Values estimated by a neural network for possibly hypothetical materials.

ML-r2SCAN+rVV10 with HSE06 band edges run on 6H SiC(10-10) grown on CdTe(110) (F-43m) finished: valence band offset (SiC relative to CdTe) = -0.6 eV
ML-r2SCAN meta-GGA run on intermetallic Ba9Sr3In8Sn12 (Cmcm, No. 63) finished: Drude plasma frequency = 1.1 eV
ML-r2SCAN meta-GGA run on Y2Pt3Si (R-3m), (0001) surface finished: work function = 2.9 eV
ML-r2SCAN+rVV10 run on amorphous 52.8Sc2O3-28.3ZnO-14.2TeO2-4.7Nb2O5 (mol%) (remark: a learned potential made the glass) finished: energy of formation ΔEf = -3.1 eV per atom